# Predictions of a model fitted to DFT for materials that may not exist

[ML-DFT-r2SCAN] Ti37C14N7 (space group Cm): vibrational free energy (200 K) = 61.6 meV/atom
[ML-DFT-r2SCAN] YAu4Ag2 (space group Cmmm): predicted band gap with spin-orbit coupling = 0.00 eV
[ML-DFT-r2SCAN] ScNiIrAl (space group F-43m): interband ε2 (0.75 eV) = 37.7
[ML-r2SCAN+rVV10] Cu2CaSiTe4 (space group P-31m), temperature: 300 K: heat capacity weighted anharmonic linewidth percent of frequency = 2.78